Rough figures, taken from calculations and perturbed at random

A S atom occupying a N site paired with a Sn atom occupying a Ga site in wurtzite GaN in P63mc was studied in approximate HSE06 (remark: at or just beyond a band edge in HSE06), where its transition level for +1/0 relative to the VBM equals 3.18 eV.

Within approximate HSE06, Sc in place of one Hf atom in Hf0.5Zr0.5O2 in hafnia's polar orthorhombic form, with Hf and Zr in alternate (001) planes (remark: the host may rearrange around Sc_Hf(+1)) is found to have a transition level for +1/0 relative to the VBM of 0.73 eV.